Machine-learning estimates, not calculations

silicon, Ag_Si-Bi_Si pair by surrogate HSE06 -> binding energy when E_F lies at mid-gap 0.62 eV
Ge (space group Fd-3m), interstitially diffusing Nb, q = 0, diamond-cubic by ML-estimated r2SCAN -> migration barrier 1.55 eV
θ-Al2O3, Ag on Al's site next to interstitial Ni by estimated HSE06 -> binding energy (positive if they attract) (Ag_Al(-2) + Ni_i(0) → Ag_Al–Ni_i(-2)) 0.68 eV
monoclinic HfO2, Be atom occupying a Hf site next to a La_Hf substitution by estimated HSE06 (remark: shallow levels aren't counted) -> ε(+1/0) − E_V 0.49 eV
wurtzite ZnO, Al_Zn substitution next to As replacing a Zn atom by estimated HSE06 (remark: shallow levels aren't counted) -> distance of the +3/+2 level below the conduction band 1.56 eV
beta-Ga2O3, Ca on Ga's site next to interstitial Cr by ML-predicted HSE06 -> equilibrium binding energy at the host's own trapped hole's level 0.73 eV
ZrSiO4, Pt interstitial in the +2 charge state, zircon-type by ML-predicted r2SCAN -> migration enthalpy 1.06 eV
3C-SiC, vacancy-mediated In_Si (V_Si partner) [-2] by surrogate HSE06 -> migration barrier 4.15 eV
YOF (space group R-3m), Ti migration by the vacancy mechanism, rhombohedral, on Y's site, paired with a vacancy of Y, charge -2 by ML-HSE06 -> rate-limiting migration barrier 3.04 eV
Y2O3 (space group Ia-3), +1 state of interstitial Pd, bixbyite by ML-predicted HSE06 -> energy barrier for diffusion (excluding formation) 0.93 eV
GaAs (space group F-43m), migration of interstitial Cr, zinc-blende, charge +2 by surrogate r2SCAN -> energy barrier for diffusion (excluding formation) 0.71 eV
AlN (space group P63mc), Ar migration by the interstitial mechanism, wurtzite, charge 0 by estimated r2SCAN -> migration barrier 1.14 eV
2H-WS2 (space group P63/mmc), strontium at a tungsten site beside a P_S substitution by surrogate HSE06 (remark: shallow levels aren't counted) -> transition level above valence band (-1/-2) 1.17 eV
ZnS (space group F-43m), hafnium hopping via vacancies, zinc-blende, on Zn's site, paired with a vacancy of Zn, charge 0 by ML-r2SCAN -> rate-limiting migration barrier 1.59 eV
sinoite (Si2N2O), interstitial H next to interstitial Li by ML-predicted HSE06 (remark: shallow levels aren't counted) -> ε(0/-2) referenced to the valence band edge 6.11 eV
zinc-blende ZnSe, vacancy of Zn next to interstitial Na by ML-predicted HSE06 (remark: shallow levels aren't counted) -> ε(+1/-1) above the valence band maximum 0.2 eV
fluorite CaF2, interstitial H and In on the Ca sublattice on neighbouring sites by surrogate HSE06 (remark: shallow levels aren't counted) -> transition level above valence band (0/-2) 8.58 eV
bulk 2H-WSe2, complex of As in place of one Se atom and substitutional K on the W sublattice by estimated HSE06 (remark: shallow levels aren't counted) -> transition level above valence band (-2/-3) 1.34 eV
cubic InP (space group F-43m), nearest-neighbour pair of F on the P sublattice and an interstitial Mn atom by ML-predicted HSE06 (remark: shallow levels aren't counted) -> ε(+1/0) − E_V 1.05 eV
InGaZnO4 (space group P2/m), As on O's site next to Zn on Ga's site, an ordered alloy by ML-HSE06 -> fixed-charge binding energy for As_O(-1) + Zn_Ga(-1) → As_O–Zn_Ga(-2) -0.34 eV
diamond, complex of an In_C substitution and a C_i interstitial by ML-HSE06 -> charge-conserving binding energy for In_C(0) + C_i(0) → In_C–C_i(0) 3.33 eV
anatase (TiO2), Ga on O's site next to W on Ti's site by ML-predicted HSE06 -> pair binding energy at total charge +5 -0.3 eV
hexagonal BN, first-neighbour pair formed by the Sn_B substitutional defect and interstitial Ni by ML-HSE06 (remark: shallow levels aren't counted) -> ε(0/-1) above the valence band maximum 3.67 eV
rhombohedral LiTaO3, Pd in interstitial configuration in charge state +1 by ML-predicted r2SCAN -> activation energy for migration 1.29 eV
bixbyite In2O3, Lu on In's site next to interstitial O by estimated HSE06 -> equilibrium binding energy at the conduction band's bottom 0.47 eV
zinc-blende SiGe (space group F-43m), substitutional Al on the Ge sublattice next to substitutional B on the Si sublattice, an ordered alloy by ML-HSE06 -> pair binding energy for a Fermi level at the conduction band's bottom -0.44 eV
cubic GaSb, one Ga atom in place of a host Sb atom as a nearest neighbour of a single F interstitial by surrogate HSE06 -> complex binding energy with E_F at mid-gap 0.4 eV
zinc-blende ZnTe, Nb substituting Zn and migrating via a Zn vacancy carrying total charge +1 by ML-estimated r2SCAN -> migration barrier 1.57 eV
wurtzite BeO, P interstitial with charge -1 by ML-r2SCAN -> migration barrier 1.53 eV
CuAu-I ordered In0.5Ga0.5As (space group #115), arsenic self-interstitial adjacent to an interstitial vanadium atom, an ordered alloy by ML-HSE06 (remark: shallow levels aren't counted) -> charge-state transition level (+/0) referenced to the VBM 0.54 eV
quartz-type GeO2, Hf on Ge's site next to interstitial Fe by estimated HSE06 -> binding energy (attraction positive) for Hf_Ge(0) + Fe_i(+1) → Hf_Ge–Fe_i(+1) 0.22 eV
tetragonal SrTiO3, single La atom replacing Ti and Se at a site normally held by O side by side by ML-estimated HSE06 -> energy gain upon La_Ti(-1) + Se_O(0) → La_Ti–Se_O(-1) -0.01 eV